Surrogate-model predictions for real and hypothetical materials (not first-principles results)

We ran ML-r2SCAN on the (01-1) face of GaV2O5 (gallium vanadium oxide) [No. 2] (from the bulk band edges) and found that its ionization potential is 5.09 eV. When the (10-1) surface of ZnZrO3 [P21/m] (from the bulk band edges) is calculated with ML-HSE06, the ionization potential is 7.54 eV. When the (0001) surface of Ca3Cu2Cd2P4 [P-3m1] (from the bulk band edges) is calculated with ML-HSE06, the ionization potential is 3.34 eV. When the (40-1) surface of Na3NpPu2Se6 [C2/m] (from the bulk band edges) is calculated with ML-HSE06, the ionization potential is 4.66 eV. When the (001) face of Ca2HfO4 (calcium hafnium oxide) [No. 14] (from the bulk band edges) is calculated with ML-HSE06, the ionization potential is 5.71 eV. When the (10-10) face of CaPtO3 (calcium platinum oxide) [No. 186] (from the bulk band edges) is calculated with ML-r2SCAN, the ionization potential is 4.77 eV. When the (010) face of Ca3Mo2O9 (calcium molybdenum oxide) [No. 11] (from the bulk band edges) is calculated with ML-r2SCAN, the ionization potential is 7.07 eV. We ran ML-r2SCAN on the (110) face of Ca2F2O2 [No. 12] (from the bulk band edges) and found that its ionization potential is 5.47 eV. When the (31-2) face of Ba5ClCo5O13 [No. 12] (from the bulk band edges) is calculated with ML-r2SCAN, the ionization potential is 4.59 eV. When the (103) face of Cr2GeS6Tl2 [No. 19] (from the bulk band edges) is calculated with ML-HSE06, the ionization potential is 5.95 eV. When the (11-1) face of Mg2V2O7 (magnesium vanadium oxide) [No. 15] (from the bulk band edges) is calculated with ML-r2SCAN, the ionization potential is 8.33 eV. When the (110) face of PuCu2O4 (plutonium copper oxide) [No. 88] (from the bulk band edges) is calculated with ML-r2SCAN, the ionization potential is 5.26 eV. We ran ML-r2SCAN+rVV10 on the (10-1) face of ScYTe3 (scandium yttrium telluride) [No. 11] (from the bulk band edges) and found that its ionization potential is 5.24 eV. When the (2-1-13) face of K3Mn4InF14 (potassium manganese indium fluoride) [No. 162] (from the bulk band edges) is calculated with ML-r2SCAN+U, the ionization potential is 5.69 eV. When the (21-34) face of Cr6MoO12 (chromium molybdenum oxide) [No. 148] (from the bulk band edges) is calculated with ML-r2SCAN, the ionization potential is 5.79 eV. We ran ML-HSE06 on the (001) face of ScCrO4 (scandium chromium oxide) [No. 63] (from the bulk band edges) and found that its ionization potential is 6.70 eV. When the (001) face of SnMoSe5 (tin molybdenum selenide) [No. 5] (from the bulk band edges) is calculated with ML-HSE06, the ionization potential is 5.71 eV. When the (11-1) face of ordered Hf0.5Zr3.5H6O11 [No. 9] (from the bulk band edges) is calculated with ML-HSE06, the ionization potential is 7.56 eV. When the (10-1) face of K2NaMnO4 (potassium sodium manganese oxide) [No. 11] (from the bulk band edges) is calculated with ML-HSE06, the ionization potential is 4.49 eV. We ran ML-r2SCAN+rVV10 on the (110) face of La3Bi9Pb14Se29 (lanthanum bismuth lead selenide) [No. 215] (from the bulk band edges) and found that its ionization potential is 4.79 eV. When the (10-10) face of HgMnO6Te [No. 150] (from the bulk band edges) is calculated with ML-HSE06, the ionization potential is 8.62 eV. We ran ML-r2SCAN on the (102) face of Ra3CaF8 (radium calcium fluoride) [No. 139] (from the bulk band edges) and found that its ionization potential is 7.12 eV. We ran ML-HSE06 on the (102) surface of K2MoF5 [P212121] (from the bulk band edges) and found that its ionization potential is 4.89 eV. We ran ML-r2SCAN+U on the (10-14) surface of ZnSnF6 [R-3] (from the bulk band edges) and found that its ionization potential is 10.88 eV. When the (100) face of Be2V3Ga2S8 (beryllium vanadium gallium sulfide) [No. 62] (from the bulk band edges) is calculated with ML-HSE06, the ionization potential is 5.60 eV. We ran ML-r2SCAN+U on the (100) surface of MgSr2Ca2Si4O14 [C2] (from the bulk band edges) and found that its ionization potential is 6.83 eV. When the (0001) surface of Mn2TeSe [P-6m2] (from the bulk band edges) is calculated with ML-HSE06, the ionization potential is 5.92 eV. We ran ML-r2SCAN+rVV10 on the (100) face of YAgS2 (yttrium silver sulfide) [No. 57] (from the bulk band edges) and found that its ionization potential is 6.14 eV. We ran ML-r2SCAN+U on the (130) face of LaYTc2O10 (lanthanum yttrium technetium oxide) [No. 63] (from the bulk band edges) and found that its ionization potential is 7.83 eV. We ran ML-r2SCAN on the (11-21) face of Al5La3O14Si [No. 143] (from the bulk band edges) and found that its ionization potential is 7.03 eV. We ran ML-HSE06 on the (011) face of CaMnHf2Se6 (calcium manganese hafnium selenide) [No. 2] (from the bulk band edges) and found that its ionization potential is 5.83 eV. When the (312) surface of Tl2NiF5·H2O [Cmcm] (from the bulk band edges) is calculated with ML-r2SCAN+U+rVV10, the ionization potential is 6.44 eV.